Approximate values from a learned model (not calculations).

Calculations on Si migration by the vacancy mechanism in Sr3SiO (space group Pnma) (charge: 2, path: the easiest) with ML-r²SCAN on a learned potential's paths yield a diffusion barrier of 1.67 eV.
With ML-r²SCAN on a learned potential's paths, we obtain for Y diffusing interstitially in Y<sub>2</sub>ZnGeO<sub>6</sub> (space group #88) (ion charge: 2, path: the easiest) a diffusion barrier of 1.64 eV.
With ML-r²SCAN on a learned potential's paths, we obtain for Ag vacancy hopping in Ag<sub>2</sub>ZnSnSe<sub>2</sub>S<sub>2</sub> (space group #5) (ion charge: 1, path: the easiest) a diffusion barrier of 0.51 eV.
Calculations on Mg migration by the vacancy mechanism in Mg3Ga2O6 (space group I4/mmm) (charge: 2, path: the easiest) with ML-r²SCAN on a learned potential's paths yield a diffusion barrier of 0.69 eV.
Calculations on Sr vacancy hopping in strontium hafnium sulfide (SrHfS<sub>3</sub>) (space group #12) (ion charge: 3, path: the easiest) with ML-HSE06 on a learned potential's paths yield a diffusion barrier of 1.09 eV.
Calculations on O vacancy hopping in Ge<sub>3</sub>IrO<sub>8</sub> (space group #71) (path: the easiest) with ML-r²SCAN on a learned potential's paths yield a diffusion barrier of 1.78 eV.
With ML-r²SCAN on a learned potential's paths, we obtain for Zn migration by the vacancy mechanism in Zn2C3O8 (space group P4332) (charge: 2, path: the easiest) a diffusion barrier of 0.73 eV.
With ML-r²SCAN+rVV10 on a learned potential's paths, we obtain for Sc vacancy hopping in ScNbSb (space group #62) (path: the easiest) a diffusion barrier of 1.51 eV.